formula	functional	remark	hole barrier from the first layer into the second [eV]
junction between Mg0.9375Zn0.0625Se and GaSb0.375As0.625, pseudomorphic on In0.125Ga0.875As(001)	ML-HSE06+SOC	this method failed a lab check	-2.15